Output of a DFT surrogate

According to ML-r2SCAN+U, orthorhombic In$_5$La$_9$B$_2$O$_{24}$ in #36 (at 300 K) has an isotopically pure lattice thermal conductivity of 1.63 W/(m K).
According to ML-r2SCAN+U, monoclinic ScVP$_2$O$_8$ in #12 has a mean electron effective mass of 11.7 electron masses.
At the ML-r2SCAN+rVV10 level, orthorhombic BiSn$_3$ in #71 shows a plasma frequency of 8.90 eV.
At the ML-r2SCAN+rVV10 level, a-Ge–Sb–Te–Se (22 at.% Ge, 38 at.% Sb, 26 at.% Te and 14 at.% Se) (remark: a learned potential made the glass) shows a formation energy of 0.03 eV/atom.
According to ML-r2SCAN, the (0 1 1) surface of orthorhombic NiWTa$_3$Si in #35 has a work function of 4.30 eV.
According to ML-HSE06 with spin–orbit coupling, the In$_{0.625}$Al$_{0.0625}$Ga$_{0.3125}$As/Hg$_{0.6875}$Zn$_{0.3125}$S$_{0.0625}$Se$_{0.5625}$Te$_{0.375}$ heterojunction, pseudomorphic on InP(110) (remark: this method failed a lab check) has a hole barrier from the first layer into the second of -0.16 eV.
According to ML-r2SCAN, hexagonal Ni$_3$V$_3$GeTe$_6$ in #194 has a resistivity at 300 K of 125 μΩ cm.
At the ML-r2SCAN+rVV10 level, 1L-WSe$_2$ supported on AuAl$_2$ (111) shows a unrelaxed work of separation of 0.49 J/m².
At the ML-r2SCAN level, monoclinic Sr$_2$SbF in #14 shows a shear modulus of 20.1 GPa.
According to ML-r2SCAN+rVV10 with HSE06 band edges, Pm-3m HoRh(110) on Pcca BiGaO3(001), fit 2 (remark: this method failed a lab check; 4f levels left out) has an electron barrier of 0.44 eV.
At the ML-r2SCAN level, tetragonal Al$_5$Cu$_2$Ba$_2$ in #123 shows a shear modulus of 28.6 GPa.
At the ML-r2SCAN+rVV10 with HSE06 band edges level, SmRh (100) deposited on Ca$_3$SnO (110) (remark: this method failed a lab check; 4f levels left out) shows an electron barrier of 0.65 eV.
At the ML-r2SCAN+rVV10 with HSE06 band edges level, P63/mmc CaIn2P2(10-10) on F-43m NbFeSb(110) shows a valence offset (film less substrate) of 0.80 eV.
At the ML-r2SCAN+rVV10 with HSE06 band edges level, Ga on Ge's site in GeS2 in P63mc (remark: further charges may be stable) shows a transition level above valence band (0/-1) of 0.51 eV.
According to ML-r2SCAN, the (0001) surface of trigonal RhNi$_2$Mn$_3$ in #164 has a work function of 4.03 eV.
According to ML-r2SCAN+rVV10, a-In–Sb–Se (5 at.% In, 35 at.% Sb and 60 at.% Se) (remark: a learned potential made the glass) has a formation energy of -0.23 eV/atom.
At the ML-r2SCAN level, monoclinic Ga$_7$ZnAg$_3$ in #12 shows a formation energy of 0.08 eV per atom.
According to ML-r2SCAN, crystalline Zr3HfN4 on amorphous HfSiO4 (remark: a learned potential made the glass; this method failed a lab check) has an effective work function of 3.90 eV.
At the ML-r2SCAN with HSE06 band edges level, a Sb$_\text{Se}$ center in tetragonal Ga$_3$CuSb$_2$Se$_2$ in #115 (in the growth that favours it most) (remark: further charges may be stable) shows a formation energy with Fermi level in mid gap of 0.44 eV.
According to ML-HSE06, SrPt4In2Ge4 in I-42m has a formation energy of -0.63 eV per atom.
According to ML-r2SCAN+rVV10, UTe₂Br₂ in C2/m has a mean electron effective mass of 2.47 electron masses.
According to ML-r2SCAN, hexagonal AlMn$_5$ in #193 has a formation energy of -0.06 eV per atom.
At the ML-r2SCAN level, a Tl$_3$Pd gate electrode on a-ZrO$_2$ (remark: a learned potential made the glass) shows a unrelaxed work of separation of 0.27 J/m².
At the ML-r2SCAN+rVV10 level, a neutral Mg vacancy in HgMg3Se4 in P-43m (Mg-rich) shows a formation energy of 5.29 eV.
At the ML-vdW-DF-cx level, monoclinic Ag$_7$Nb$_2$TaLi$_{14}$S$_{18}$ in #8 shows an estimated band gap of 1.61 eV.
At the ML-r2SCAN level, the (10-11) surface of LiLuS2 in R-3m (from the bulk band edges) shows an ionization potential of 5.63 eV.
At the ML-r2SCAN+rVV10 level, K3Ba16Li6Y3As10Cl20 in P-1 shows a mean electron effective mass of 0.69 electron masses.
At the ML-r2SCAN level, the (100) surface of CaIrSn in P4/nmm shows a work function of 3.57 eV.
At the ML-r2SCAN level, tetragonal SnPdNiLaAs in #129 shows a plasma frequency of 4.08 eV.
According to ML-r2SCAN, the (0 0 1) surface of tetragonal AlHoB$_4$ in #87 has a surface energy of 2.05 J/m².
At the ML-r2SCAN+rVV10 with HSE06 band edges level, a V$_\text{Te}$ center in monoclinic AsSTe in #11 (in the growth that favours it most) (remark: further charges may be stable) shows a formation energy with Fermi level in mid gap of 0.62 eV.
At the ML-r2SCAN level, MnTe8S7O32 in P1 shows a formation energy of -1.13 eV per atom.